This document contains no calculations or measurements, only machine-learned estimates of what each named method would give. Some random noise has been added.

ML-predicted HSE06 hybrid DFT predicts the neutral-interstitial binding energy for Si-I containing a single B interstitial attached to a vacant site bordered by three P in substitutional positions to be 4.8 eV.
ML-predicted HSE06 hybrid DFT | a dopant-vacancy complex of composition PSi3V in α-Ge | full dissociation energy (cost of separating the cluster into a vacancy and individual dopants, all neutral) | about 1.41 eV
With ML-predicted HSE06 hybrid DFT, the complex binding energy (isolated defects minus complex) for neutral pair from neutral constituents for a pair made of an interstitial Zn atom and a substitutional Al atom in Si-I is 1.71 eV.
For Au on Ge's site next to Se on Si's site in zinc-blende SiGe (F-43m, an ordered alloy), we find the ML-predicted HSE06 hybrid DFT binding energy (positive if they attract) (between neutral defects) to be about 1.7 eV.
[ML-predicted HSE06 hybrid DFT] The total complex binding energy (summed formation energies of the neutral constituents minus that of the neutral cluster) for a vacancy decorated with three P and one Ge on adjacent substitutional sites in Si-I is 5.67 eV.
System: a defect pair of interstitial B and a Mg substitutional on Si in zinc blende SiGe (ordered mixed crystal); functional: ML-predicted HSE06 hybrid DFT; binding energy (positive if they attract) (between neutral defects): 1.78 eV.
Note on an extra Zn atom between lattice sites trapped by a complex of one vacancy and three C on adjoining lattice sites in diamond-cubic Ge: capture energy (drop in energy on adding one neutral interstitial to the neutral cluster) with ML-predicted HSE06 hybrid DFT is 4.51 eV.
The predicted pair binding energy (positive if bound) for neutral pair from neutral constituents for a Co-for-Si substitution adjacent to the vanadium interstitial in zincblende SiGe (an ordered alloy), using ML-predicted HSE06 hybrid DFT, is 2.5 eV.
Entry for a substitutional tin atom paired with fluorine in an interstitial position in diamond-cubic Ge: ML-predicted HSE06 hybrid DFT pair binding energy for neutral defects (positive if bound) = 0.94 eV.
The value we adopt for the ML-predicted HSE06 hybrid DFT E_bind (isolated defects minus complex) for neutral defects of a chromium–fluorine defect pair (Cr_i–F_i) in diamond cubic Si (Fd-3m, no. 227) is about 0.42 eV.
In the ML-predicted HSE06 hybrid DFT description of the complex formed by an interstitial Co atom and a substitutional H impurity in diamond cubic Si (Fd-3m), the complex binding energy (positive means attraction) for neutral pair from neutral constituents is about 3.3 eV.
The predicted interstitial binding energy (relative to the existing neutral cluster and a distant neutral interstitial, positive if bound) for the complex formed when interstitial vanadium joins a vacancy whose nearest neighbours include three S in diamond-cubic Ge (Fd-3m), using ML-predicted HSE06 hybrid DFT, is 2.9 eV.
As for a W-on-Si substitution neighboring an In-on-Si substitution in zincblende Si0.5Ge0.5 (an ordered alloy), the complex binding energy for neutral pair from neutral constituents (positive = bound) with ML-predicted HSE06 hybrid DFT comes out at 0.5 eV.
[ML-predicted HSE06 hybrid DFT] The sequential binding energy (energy with which the preformed neutral cluster holds one further neutral interstitial) for a single Cu interstitial attached to a complex of one vacancy and one S on adjoining lattice sites in diamond-cubic Ge is 2.9 eV.
ML-predicted HSE06 hybrid DFT predicts the binding energy (neutral pair from neutral constituents, isolated defects minus complex) for a Bᵢ-Nb_Ge pair in diamond-cubic Ge to be about 1.7 eV.
